Surrogate-model predictions

formula  functional  remark  result
AlInP2 (100) (P-4m2) [zincblende (110)] with an YScO3 (001) (Pnma) overlayer  ML-estimated r2SCAN+rVV10  -  ideal work of separation (W_sep) 2.11 J m-2
I4/mmm TiAl3(101) on P6322 Ni3N(10-11)  ML-estimated r2SCAN+rVV10  -  ideal work of separation (W_sep) 4.56 J m-2
La2BiO2 (103) (I4/mmm) with a NbN (100) (Fm-3m) overlayer  ML-estimated r2SCAN+rVV10  -  ideal work of separation (W_sep) 1.36 J m-2
Cu (111) coating on MoB2 (01−12)  ML-estimated r2SCAN+rVV10  this method has passed no lab check, and failed one on pairs that react  separation work 3.23 J m-2
ZnSiAs2 (101) (I-42d) with an InGaAs2 (001) (P-4m2) [zincblende (100)] overlayer  ML-estimated r2SCAN+rVV10  -  ideal work of separation (W_sep) 1.27 J m-2
Ba3SiO5 (001) (I4/mcm) with a K2SnCl6 (100) (Fm-3m) overlayer  ML-estimated r2SCAN+rVV10  -  ideal work of separation (W_sep) 0.66 J m-2
TiSi2 (010) (Cmcm) with an ErSb (100) (Fm-3m) overlayer  ML-estimated r2SCAN+rVV10  -  ideal work of separation (W_sep) 1.86 J m-2
WB2 (0001) (P6_3/mmc) with an YIr2 (110) (Fd-3m) overlayer  ML-estimated r2SCAN+rVV10  -  ideal work of separation (W_sep) 5.26 J m-2
Pnma Ca3SiO(110) on Fm-3m Xe(111)  ML-estimated r2SCAN+rVV10  -  ideal work of separation (W_sep) 0.16 J m-2
SnO2 (100) (P4_2/mnm) with a CaO2 (001) (I4/mmm) overlayer  ML-estimated r2SCAN+rVV10  -  ideal work of separation (W_sep) 0.72 J m-2
Sb2Te3 (0001) (R-3m) with a Cr (110) (Im-3m) overlayer  ML-estimated r2SCAN+rVV10  this method failed a lab check: work of separation  ideal work of separation (W_sep) 1.52 J m-2
K2PdCl6 (111) (Fm-3m) with a HfSe2 (0001) (P-3m1) overlayer  ML-estimated r2SCAN+rVV10  -  ideal work of separation (W_sep) 0.21 J m-2
MnPd (110) (P4/mmm) with a VRh3 (100) (Pm-3m) overlayer  ML-estimated r2SCAN+rVV10  -  ideal work of separation (W_sep) 4.19 J m-2
CoB (001) (Pnma) with a WN (10-10) (P-6m2) overlayer  ML-estimated r2SCAN+rVV10  -  ideal work of separation (W_sep) 2.41 J m-2
PbBrF (001) (P4/nmm) with a MgPdF6 (0001) (R-3) overlayer  ML-estimated r2SCAN+rVV10  -  ideal work of separation (W_sep) 0.33 J m-2
NbFeSb (110) (F-43m) with a C (0001) (P6_3/mmc) overlayer  ML-estimated r2SCAN+rVV10  this method failed a lab check: work of separation  ideal work of separation (W_sep) 0.33 J m-2
Pb (111) (Fm-3m) with a CrB4 (001) (Pnnm) overlayer  ML-estimated r2SCAN+rVV10  -  ideal work of separation (W_sep) 2.02 J m-2
CoAl(110) on NbSi2(11−21) (C40 structure)  ML-estimated r2SCAN+rVV10  this method has passed no lab check, and failed one on pairs that react  separation work 3.63 J m-2
Mo3Te4 (11-20) (R-3) with a Cu6Sn5 (100) (C2/c) overlayer  ML-estimated r2SCAN+rVV10  -  ideal work of separation (W_sep) 0.96 J m-2
GdNbO4 (010) (C2/c) with an YAlO3 (100) (Pnma) overlayer  ML-estimated r2SCAN+rVV10  -  ideal work of separation (W_sep) 1.31 J m-2
Pm-3m LaSn3(111) on P213 RhSi(111)  ML-estimated r2SCAN+rVV10  -  ideal work of separation (W_sep) 2.89 J m-2
CdTe (100) (F-43m) with a ZrB2 (10-11) (P6/mmm) overlayer  ML-estimated r2SCAN+rVV10  this method failed a lab check: work of separation  ideal work of separation (W_sep) 1.7 J m-2
P63/mmc Mo2GaC(0001) on Fm-3m ThN(111)  ML-estimated r2SCAN+rVV10  -  ideal work of separation (W_sep) 3.67 J m-2
Fm-3m HfB12(100) on P63/mmc ZrNi3(10-10)  ML-estimated r2SCAN+rVV10  -  ideal work of separation (W_sep) 4.75 J m-2